Machine-learning estimates, not calculations

## Ni3Se2(10-11) grown on AuSn(10-11)
estimated r2SCAN+rVV10 results
ideal work of separation (W_sep): 1.09 J m⁻²

## cubic TaN(100) grown on PbS(100)
estimated r2SCAN+rVV10 results
remark: this method failed a lab check: work of separation
ideal work of separation (W_sep): 1.58 J m⁻²

## HfTe3(001) grown on ZnV2O6(10-1)
estimated r2SCAN+rVV10 results
remark: this method failed a lab check: work of separation
ideal work of separation (W_sep): 0.3 J m⁻²

## GaAs(110) grown on LaCuOS(102)
estimated r2SCAN+rVV10 results
ideal work of separation (W_sep): 0.84 J m⁻²